A fitted model's guesses for materials that may not exist

Calculations on LiYIr2O8 [P2/c, no. 13] with ML-r2SCAN shifted to the HSE06 gap yield a photon energy at which the direct absorption coefficient reaches 10 μm⁻¹ of 1.87 eV.